Rough figures, taken from calculations and perturbed at random.

With the approximate r2SCAN functional, the E_mig for 3D diffusion for Au(i) migration in GaP (F-43m, No. 216, zinc-blende, 1+ charge state) works out to 0.1 eV.
Note on a defect pair of magnesium substituting for aluminum and a hydrogen interstitial defect in corundum (Al2O3): metastable trap depth Ec − Et (0/-) with approximate HSE06 is about 1.82 eV.
Estimated E_seg at the most stable site for the Ge impurity in Ag at T = 700 K (approximate r2SCAN): -0.6 eV.
With exchange and correlation described by approximate r2SCAN, the valence band offset (In0.5Al0.5P relative to In0.5Ga0.5P) for the junction between the In0.5Al0.5P layer and the underlying (001)-oriented In0.5Ga0.5P is -0.27 eV.
Result for a defect pair of antisite silicon on the nitrogen sublattice and titanium substituting for silicon in beta-N4Si3 (remark: some electrons of Si_N–Ti_Si(-3) may be the host's own), approximate PBE0 level, trap level Et − Ev (2-/3-): about 6.72 eV.
According to approximate r2SCAN, the impurity segregation energy (interface minus bulk Al0.25Ga0.75N) for substitutional As on the N site at the Al0.25Ga0.75N/GaN(0001) interface (2.85×10¹⁴ cm⁻²) equals about -0.34 eV.
The approximate HSE06 value of the trap level Et − Ev (3+/2+) for a defect pair of fluorine substituting for oxygen and nitrogen substituting for oxygen in α-Al2O3 is about 1.0 eV.
For NiAl(110) on a delafossite-type PdCoO2(01−12) substrate (remark: this method failed its lab check), the approximate r2SCAN+rVV10 work of separation is 2.4 J m⁻².
The approximate HSE06 Eb for neutral pair from neutral constituents (isolated defects minus complex) for a vacancy of Zn next to a vacancy of Zn in InGaZnO4 (P2/m, an ordered alloy) (remark: v_Zn–v_Zn(0) can rearrange into a lower defect; v_Zn–v_Zn can rearrange into a lower defect; the host may rearrange around v_Zn(0)) is about 1.75 eV.
The table lists the approximate r2SCAN+rVV10 with HSE06 band edges valence band offset (In2Se3-tet relative to BiClTe) for a bilayer with BiClTe on top of In2Se3-tet (remark: this method failed a lab check: barrier for holes) as 0.53 eV.
Question: For a defect pair of carbon substituting for oxygen and hafnium substituting for gallium in β-Ga2O3, what is the Eb for C(O)′′ + Hf(Ga)• -> (C(O)-Hf(Ga))′ (isolated defects minus complex) in approximate r2SCAN? Answer: 1.1 eV.
Method: approximate HSE06; property: Eb for neutral pair from neutral constituents (isolated defects minus complex); structure: a defect pair of chlorine substituting for oxygen and hafnium substituting for zirconium in baddeleyite (O2Zr); value: -0.08 eV.
Within the approximate HSE06 approximation, the E_mig for 3D diffusion for Ga migration by the interstitial mechanism in MgO (Fm-3m, rock-salt, charge +1) takes the value about 1.55 eV.
Applied to a defect pair of magnesium substituting for gallium and sulfur substituting for nitrogen in alpha-GaN, approximate HSE06 gives the Eb for neutral pair from neutral constituents (isolated defects minus complex) as 3.35 eV.
In the case of a defect pair of a substitutional germanium atom and a substitutional sulfur atom in C (Fd-3m, No. 227), the Eb for neutral pair from neutral constituents (isolated defects minus complex) from approximate HSE06 is about -0.47 eV.
